Properties predicted by machine learning for known or invented materials

| Formula | Symmetry | Functional | Remark | Result |
|---|---|---|---|---|
| Na3ScCl6 | P1 | ML-HSE06 | - | optical dielectric constant 2.60 |
| GeW2O6 | C2/c | ML-r²SCAN | - | estimated band gap 0.00 eV |
| amorphous PbSbTe (atomic ratio Pb:Sb:Te = 25:6:69) | - | ML-r²SCAN with HSE06's shift | a learned potential made the glass; this method failed a lab check | estimated Tauc bandgap E_g 0.64 eV |
| ordered Mg0.5Cd0.5O | R-3m | ML-r²SCAN | - | optical dielectric constant 4.16 |